# Approximate values from a learned model

Calculations on amorphous SiO2/HfO2 with an oxide layer of Gd, at 10.9×10¹⁴ cations/cm² with ML-r2SCAN (remark: a learned potential made the glass; this method failed a lab check; the HfO2 is largely crystalline) yield a threshold shift of -0.45 V.